Estimates, from a fitted model

For each compound: ML-estimated hardness [gigapascals]; ML-estimated Young's modulus [gigapascals]; ML-estimated formation enthalpy [eV/atom]; ML-estimated thermal conductivity κ [W m⁻¹ K⁻¹]
Ag$_{2}$CaGe = 2.29 77 -0.37 24.7
Ta$_{0.8}$Ti$_{0.2}$N$_{0.93}$ = 24.2 490 -1.4 25.9
Y$_{5}$Co$_{2}$Se$_{12}$ = 3.29 78 -1.5 1.63
Sc$_{2.76}$Au$_{0.24}$Pb = 3.28 90 -0.59 2.44
SiBi2 = 1.33 38 0.04 11.4
CeGa12Pt4 [Im-3] = 5.7 90 -0.59 11.2
Sn$_{4}$PbTe$_{3}$ = 0.84 51 -0.25 4.75
Al4Si0.4Sn0.6C4 = 9.8 240 -0.16 9.3